Estimated by a model fitted to DFT

Q: What does ML-HSE06 give for F in place of one O atom next to In in place of one Zr atom in baddeleyite (ZrO2) (remark: shallow levels aren't counted)?
A: The +1/0 ionization level above the VBM is 0.34 eV.

Task: estimate the ML-HSE06 result for the first-neighbour pair formed by F substituting for P and the Ga_P substitutional defect in zinc-blende InP.
Answer: binding energy with the Fermi level at the valence band's top -0.14 eV